monolayer GeSe on an Ir(111) electrode
functional: ML-r2SCAN+rVV10
unrelaxed work of separation: 2.07 J/m²

monolayer WSi2N4 on a Nb(110) electrode
functional: ML-r2SCAN+rVV10
unrelaxed work of separation: 0.46 J/m²

monolayer SnSe2 on a TiN(100) electrode
functional: ML-r2SCAN+rVV10
unrelaxed work of separation: 1.16 J/m²

monolayer ZrNCl on a Fe(100) electrode
functional: ML-r2SCAN+rVV10
unrelaxed work of separation: 0.69 J/m²